Formula & Symmetry & Case & Theory & Remark & Ionization potential [eV] \\
\hline
MnGd2O4·2H2O & No. 15 & (100) surface, from the bulk band edges & ML-HSE06 & - & 4.7 \\
Sr3GdBiPbO8 & No. 2 & (1-21) surface, from the bulk band edges & ML-r2SCAN+U & - & 4.9 \\
Zn3(PO4)2 (trizinc diphosphate) & No. 15 & (110) surface, from the bulk band edges & ML-HSE06 & - & 9.1 \\
RaNiCoF6 & C2/c & (112) surface, from the bulk band edges & ML-r2SCAN+U & - & 6.1 \\
SrBi2F8 & No. 12 & (110) surface, from the bulk band edges & ML-HSE06 & - & 7.8 \\
C7H8AgN5O3 & P-1 & (-221) surface, from the bulk band edges & ML-r2SCAN+U & - & 5.8 \\
Ba3SrPdO6 & No. 167 & (11-20) surface, from the bulk band edges & ML-HSE06 & - & 4.0 \\
CaScO(BO3) & Pnma & (100) surface, from the bulk band edges & ML-HSE06 & - & 6.0 \\
CaTi2O5 & C2/c & (110) surface, from the bulk band edges & ML-HSE06 & - & 7.9 \\
Cr2Ti7O17 & No. 2 & (010) surface, from the bulk band edges & ML-HSE06 & - & 7.2 \\
LiGdO2 & No. 166 & (01-18) surface, from the bulk band edges & ML-HSE06 & - & 5.6 \\
Mg2OSe & No. 122 & (110) surface, from the bulk band edges & ML-r2SCAN & - & 6.0 \\
NaZnZr2F11 & No. 12 & (10-1) surface, from the bulk band edges & ML-r2SCAN & - & 9.8 \\
ordered Mg0.2Zn0.8S & No. 160 & (0001) surface, from the bulk band edges & ML-HSE06 & - & 6.6 \\
KTmZrSe4 & No. 62 & (101) surface, from the bulk band edges & ML-r2SCAN+rVV10 & 4f levels left out & 4.9 \\
La2SmY5Ti4O21 & No. 166 & (10-11) surface, from the bulk band edges & ML-HSE06 & 4f levels left out & 7.0 \\
ordered Hf0.5Ti0.5O2 & No. 109 & (100) surface, from the bulk band edges & ML-r2SCAN+U & - & 7.6 \\
KCuMnF6 & No. 131 & (001) surface, from the bulk band edges & ML-HSE06 & - & 6.5 \\
LiCu4Os2H13 & P63/mmc & (10-11) surface, from the bulk band edges & ML-r2SCAN & - & 5.1 \\
K4Mg5Si3Ag6Mo2O20 & No. 121 & (101) surface, from the bulk band edges & ML-HSE06 & - & 4.4 \\
Sr3Ge2As4 & No. 15 & (11-1) surface, from the bulk band edges & ML-HSE06 & - & 3.8 \\
ordered Ga0.25Al0.75P & No. 215 & (110) surface, from the bulk band edges & ML-HSE06 & - & 6.1 \\
CrSbSe & P21/c & (001) surface, from the bulk band edges & ML-HSE06 & - & 5.1 \\
SiS2 & P-3m1 & (01-12) surface, from the bulk band edges & ML-HSE06 & - & 7.2 \\